All values below are estimates from a machine-learned model of what the named method would give, not calculations or measurements. Some random noise has been added.

Evaluating the segregation energy (energy change on moving the dopant from inside the semiconductor to its most stable interface site) for a single boron interstitial at the boundary between Si(100) and a film of YIr (remark: an idealized interface) with ML-estimated DFT-r2SCAN gives -3.45 eV.
The ML-estimated DFT-HSE06 prediction for the pairwise binding energy of the first-neighbour pair formed by one ruthenium atom adsorbed on the sheet and one iron atom in place of a host W atom in 1L-WS₂ (remark: all defects neutral) is 2.9 eV.
Question: For an Ag–Mo defect pair (Agᵢ–Moᵢ) in cubic yttrium sesquioxide (Ia3̄, #206), what is the pair binding energy for neutral defects (energy released on pairing) in ML-estimated DFT-HSE06? Answer: 0.5 eV.
The predicted segregation energy for boron at an interstitial site at the junction of Hf₅Si₃ and SiGe(110) (remark: an idealized interface), using ML-estimated DFT-r2SCAN, is -3.8 eV.
The table lists the ML-estimated r2SCAN+rVV10 interfacial work of separation for Nb(110) on rock salt-type LiF(110) with an amount of hydrogen equivalent to 0.56 ML where the two meet (remark: this method failed a lab check: a work of adhesion's change between two substrates) as 0.47 J/m².
In the case of substitutional gallium on the Si site sitting between the TaGe₂ (CrSi2 type) film and the Si(110) surface (remark: an idealized interface), the segregation energy (minimum dopant energy over interface sites minus its energy within the semiconductor) from ML-estimated DFT-r2SCAN is -0.9 eV.
For Cu₃Au(111) deposited over sulfur at 3.0 atoms per nm² on rock salt-type SrO(001) (remark: this method failed a lab check: a work of adhesion's change between two substrates), the relaxed work of separation (cost per unit area of detaching the film, with the impurity on the more favourable face) expected from ML-estimated r2SCAN+rVV10 is 0.7 J/m².
If you need the relaxed work of separation (cost per unit area of detaching the film, with the impurity on the more favourable face) for rutile-type IrO₂(100) covered first with 1/3 ML of carbon and then with Rh(001) (remark: not checked against measurements), ML-estimated DFT-r2SCAN gives 1.7 J/m².
[ML-estimated DFT-HSE06] The complex binding energy (neutral pair from neutral constituents, positive means attraction) for carbon at an interstitial site next to a missing aluminum atom in rhombohedral perovskite lanthanum aluminate is 6.1 eV.
If you need the relaxed adhesion energy (work per area to split the interface, minimized over which surface keeps the impurity) for the Pd(111)/CrB-type VB(111) boundary decorated with 6.7e14 atoms/cm² of carbon (remark: this method has passed no lab check, and failed one on pairs that react), ML-estimated r2SCAN+rVV10 gives 3.47 J/m².
The entry for interstitial F next to interstitial Ti in diamond-cubic Ge (Fd-3m) records the ML-estimated DFT-HSE06 association energy (energy released on pairing) for neutral pair from neutral constituents as 1.5 eV.
